These calculated values have been blurred a little, so none is exact

Calculations on the nearest-neighbour pair of the O interstitial and the Ga_Si substitutional defect in 4H-SiC (P63mc) with approximate HSE06 yield a binding energy (positive if they attract) (Ga_Si(-1) + O_i(+1) → Ga_Si–O_i(0)) of 1.08 eV.

Calculations on a vacancy on the Hf sublattice immediately neighbouring the O vacancy in HfZrO4 (Pc) (an ordered alloy) with approximate HSE06 (remark: the host may rearrange around v_Hf–v_O(+2); a lower state of v_Hf–v_O(+2) may be missing; v_Hf(0) can rearrange into a lower defect; the host may rearrange around v_Hf(0); v_Hf can rearrange into a lower defect) yield a binding energy when E_F lies at the host's own trapped hole's level of 1.43 eV.

Calculations on the Al_Sn-Al_Sn pair in tetragonal rutile SnO2 with approximate HSE06 yield an association energy for Al_Sn(0) + Al_Sn(+1) → Al_Sn–Al_Sn(+1) of 0.17 eV.

Calculations on a C atom occupying an Al site next to Ge in place of one Al atom in alpha-Al2O3 (R-3c) with approximate HSE06 yield a complex binding energy for total charge 0 of 1.2 eV.

With approximate HSE06, we obtain for Zr on Hf's site in monoclinic HfO2 a transition level above valence band (0/-1) of 5.65 eV.

Calculations on Si on La's site next to a vacancy of La in hexagonal La2O3 with approximate HSE06 (remark: Si_La–v_La can rearrange into a lower defect) yield a binding energy (positive if they attract) (Si_La(+1) + v_La(-3) → Si_La–v_La(-2)) of 0.34 eV.

Calculations on O occupying one S site in the first coordination shell of C on the S sublattice in tungstenite (WS2) (P63/mmc) with approximate HSE06 (remark: C_S–O_S(-1) has its parts in two layers) yield a -1/-2 level below the conduction band minimum of 0.03 eV.

With approximate HSE06, we obtain for Ga on Ge's site next to S on Ge's site in diamond-cubic Ge (Fd-3m) a defect-pair binding energy for Ga_Ge(-1) + S_Ge(+2) → Ga_Ge–S_Ge(+1) of 1.04 eV.

Calculations on the F_S-F_S complex in bulk 2H-MoS2 with approximate HSE06 (remark: F_S–F_S(+2) has its parts in two layers) yield a binding energy of the pair in charge state +2 of 0.17 eV.

With approximate HSE06, we obtain for the nearest-neighbour configuration of substitutional Hf on the Si site and substitutional P on the Si site in alpha-quartz SiO2 (remark: Hf_Si–P_Si(-1) has rearranged away from the named sites; the host may rearrange around Hf_Si–P_Si(-1)) a pair binding energy for a Fermi level at the conduction band's bottom of 1.49 eV.

With approximate HSE06, we obtain for Be on Al's site next to a vacancy of Al in w-AlN (remark: Be_Al–v_Al(-4) may not be converged; Be_Al–v_Al can rearrange into a lower defect) a -3/-4 thermodynamic level (from VBM) of 3.79 eV.

With approximate HSE06, we obtain for Al on Ga's site next to a vacancy of In in InGaZnO4 (P2/m) (an ordered alloy) (remark: Al_Ga–v_In can rearrange into a lower defect) a pair binding energy for a Fermi level at the conduction band's bottom of 0 eV.

Calculations on Al on Y's site next to Ge on Y's site in cubic Y2O3 (Ia-3) with approximate HSE06 (remark: the host may rearrange around Al_Y–Ge_Y(+3)) yield a binding energy of the pair in charge state +3 of 0.21 eV.

Calculations on the V_Si-F_i complex in c-Si with approximate HSE06 yield an energy of the 0/-1 transition below the conduction band bottom of 0.37 eV.

Calculations on Be substituting for Al paired with an As vacancy in cubic AlAs with approximate HSE06 yield a binding energy (positive if they attract) (Fermi level at mid-gap) of 0.95 eV.

With approximate HSE06, we obtain for lithium replacing a gallium atom beside indium at a gallium site in β-Ga2O3 a neutral binding energy of 0.08 eV.

Calculations on the Ti-on-Si substitution as a nearest neighbour of Ge substituting for Si in β-Si3N4 with approximate HSE06 (remark: Ge_Si–Ti_Si(-3) has rearranged away from the named sites; some electrons of Ge_Si–Ti_Si(-3) may be the host's own) yield an equilibrium binding energy at the conduction band's bottom of -1.07 eV.

Calculations on Ge hopping via vacancies in TiO2 (P42/mnm) (rutile, on Ti's site, paired with a vacancy of Ti, charge -4) with approximate r2SCAN yield a migration barrier (along [0 0 1]) of 1.25 eV.

With approximate HSE06, we obtain for the +3 state of Cl_O with a neighbouring V_O in zircon, ZrSiO4 a migration barrier (in all three dimensions) of 3.36 eV.

With approximate HSE06, we obtain for K interstitial [+1] in GaSb (F-43m) (zinc-blende) a migration barrier (in all three dimensions) of 1.85 eV.

With approximate HSE06, we obtain for F on N's site next to Li on Ga's site in wurtzite GaN a binding energy in the neutral charge state of 6.47 eV.

Calculations on the nearest-neighbour configuration of Na at a site normally held by Cu and an interstitial H atom in cuprite Cu2O with approximate HSE06 yield an energy lowering upon pairing, Na_Cu(0) + H_i(0) → Na_Cu–H_i(0) of -0.09 eV.

With approximate HSE06, we obtain for the first-neighbour pair formed by the O_F substitutional defect and O occupying one F site in CaF2 (Fm-3m) a +1/0 charge-state transition energy above the VBM of 4.37 eV.

With approximate HSE06, we obtain for a complex of substitutional N on the C sublattice and N substituting for C in C (Fd-3m) a binding energy at E_F = the conduction band's bottom of 2.63 eV.

With approximate r2SCAN, we obtain for Mg on the Ti site paired with a Ti vacancy in Ti (P63/mmc) (hcp) a long-range migration barrier (within the (0 0 1) plane) of 0.28 eV.

Calculations on a complex of substitutional Li on the Mg sublattice and substitutional Sc on the Mg sublattice in rock-salt MgO with approximate HSE06 yield a binding energy of the complex formed via Li_Mg(0) + Sc_Mg(+1) → Li_Mg–Sc_Mg(+1) of 0.3 eV.

Calculations on a complex of one H atom in an interstitial position and the C_O substitutional defect at nearest-neighbour separation in monoclinic ZrO2 with approximate HSE06 yield a stabilization energy of the pair in C_O(-2) + H_i(+1) → C_O–H_i(-1) of 1.21 eV.

With approximate HSE06, we obtain for N at a site normally held by Te paired with Al at a site normally held by Zn at nearest-neighbour distance in ZnTe (F-43m) (remark: at or just beyond a band edge in HSE06) a 0/-1 thermodynamic level (from VBM) of 2.71 eV.

Calculations on the O vacancy directly beside a vacancy left by a missing Si atom in HfSiO4 (I41/amd) with approximate HSE06 (remark: the host may rearrange around v_O–v_Si(+1); v_O–v_Si can rearrange into a lower defect) yield a ε(+1/-2) − E_V of 3.14 eV.

Calculations on the Hf_In-Mg_In pair in bixbyite In2O3 (Ia-3) with approximate HSE06 yield a binding energy for Hf_In(+1) + Mg_In(-1) → Hf_In–Mg_In(0) of 0.68 eV.

With approximate r2SCAN, we obtain for the +2 state of Ti atom at an interstitial site in CdTe (F-43m) (zinc-blende, unpaired electrons: 2) a migration barrier (in all three dimensions) of 0.69 eV.

Calculations on the C_B-O_N pair in c-BN with approximate HSE06 yield a binding energy (positive if they attract) (between neutral defects) of 2.97 eV.